Surrogate-model predictions

According to ML-estimated r2SCAN+rVV10, Pm-3n Nb3Au(100) on Fm-3m NbC(100) has an interfacial work of separation of 3 J/m^2. At the ML-estimated r2SCAN+rVV10 level, diiridium phosphide (110) grown on Bi3Se4 (0001) shows an interfacial work of separation of 1.54 J/m^2. According to ML-estimated r2SCAN+rVV10, I4/mmm K2MgH4(001) on Pnma AlO2H(100) has an interfacial work of separation of 0.4 J/m^2. According to ML-estimated r2SCAN+rVV10, zinc metatitanate (10-14) grown on yttrium oxide (110) has an interfacial work of separation of 1.68 J/m^2. According to ML-estimated r2SCAN+rVV10, Hf(0001) on GaPO4(01−12) (berlinite structure) (remark: this method failed a lab check: a work of adhesion's change between two substrates) has an interfacial work of separation of 2.59 J/m^2. According to ML-estimated r2SCAN+rVV10, chromium aluminum carbide (0001) grown on Ti6O (10-10) has an interfacial work of separation of 4.55 J/m^2. According to ML-estimated r2SCAN+rVV10, zinc telluride (100) grown on hafnium disulfide (0001) has an interfacial work of separation of 0.26 J/m^2. According to ML-estimated r2SCAN+rVV10, thorium mononitride (110) grown on bismuth germanate (110) (remark: this method failed a lab check: work of separation) has an interfacial work of separation of 3.28 J/m^2. At the ML-estimated r2SCAN+rVV10 level, P3121 Te(10-10) on Immm K2PtS2(011) shows an interfacial work of separation of 0.38 J/m^2. At the ML-estimated r2SCAN+rVV10 level, palladium silicide (10-10) grown on niobium diantimonide (001) shows an interfacial work of separation of 2.96 J/m^2. According to ML-estimated r2SCAN+rVV10, LiPb (11-20) grown on yttrium niobate (010) (remark: this method failed a lab check: work of separation) has an interfacial work of separation of 0.79 J/m^2. According to ML-estimated r2SCAN+rVV10, yttrium scandate (100) grown on zinc selenide (110) has an interfacial work of separation of 1.18 J/m^2. According to ML-estimated r2SCAN+rVV10, Hf3Ge (100) grown on cobalt monogermanide (110) has an interfacial work of separation of 4.15 J/m^2. At the ML-estimated r2SCAN+rVV10 level, Sb2Te2Se (0001) grown on sodium bromide (100) shows an interfacial work of separation of 0.21 J/m^2. According to ML-estimated r2SCAN+rVV10, bismuth telluride (0001) grown on bismuth triiodide (0001) has an interfacial work of separation of 0.24 J/m^2. According to ML-estimated r2SCAN+rVV10, Pnma Ca2Ge(100) on I41/amd ScPO4(110) has an interfacial work of separation of 0.8 J/m^2.